single-layer MoSi2N4/ZrTe2 interface | ML-r²SCAN+rVV10 with HSE06 band edges (remark: this method failed a lab check) | φBn 1.37 eV
single-layer WSi2N4/PdTe2 interface | ML-r²SCAN+rVV10 with HSE06 band edges (remark: this method failed a lab check) | φBn 1.73 eV
single-layer SnS2/Bi (0001) interface | ML-r²SCAN+rVV10 with HSE06 band edges (remark: this method failed a lab check) | φBn 0.20 eV
monolayer GaTe on Pb(100) | ML-r²SCAN+rVV10 with HSE06 band edges (remark: this method failed a lab check) | φBn 0.49 eV
single-layer GaTe/CoSi2 (111) interface | ML-r²SCAN+rVV10 with HSE06 band edges (remark: this method failed a lab check) | φBn 1.27 eV
monolayer MoS2 on AuIn2(111) | ML-r²SCAN+rVV10 with HSE06 band edges (remark: this method failed a lab check) | φBn 0.42 eV
single-layer h-BN/TiN (100) interface | ML-r²SCAN+rVV10 with HSE06 band edges (remark: this method failed a lab check) | φBn 1.30 eV
single-layer BiOBr/Sb (0001) interface | ML-r²SCAN+rVV10 with HSE06 band edges (remark: this method failed a lab check) | φBn -0.19 eV
single-layer MoTe2/Mo (100) interface | ML-r²SCAN+rVV10 with HSE06 band edges (remark: this method failed a lab check) | φBn 0.68 eV
monolayer Bi2Se3 on Bi(0001) | ML-r²SCAN+rVV10 with HSE06 band edges (remark: this method failed a lab check) | φBn -0.77 eV
monolayer ZrSe2 on Au(100) | ML-r²SCAN+rVV10 with HSE06 band edges (remark: this method failed a lab check) | φBn 0.29 eV
single-layer MoTe2/Pb (100) interface | ML-r²SCAN+rVV10 with HSE06 band edges (remark: this method failed a lab check) | φBn 0.47 eV
single-layer α-In2Se3 (tetrahedral In down)/PdTe2 interface | ML-r²SCAN+rVV10 with HSE06 band edges (remark: this method failed a lab check) | φBn 0.70 eV
monolayer PdS2 on NiSi2(110) | ML-r²SCAN+rVV10 with HSE06 band edges (remark: this method failed a lab check) | φBn 0.68 eV
single-layer WSSe (Se side down)/Zr (0001) interface | ML-r²SCAN+rVV10 with HSE06 band edges (remark: this method failed a lab check) | φBn 0.73 eV
single-layer SnS2/Pb (110) interface | ML-r²SCAN+rVV10 with HSE06 band edges (remark: this method failed a lab check) | φBn 0.16 eV